WB2O6? ML-estimated band gap is 3.68 eV.
At room temperature the ML-estimated stiffness coefficient C12 of LiCdF3 is approximately 62 GPa.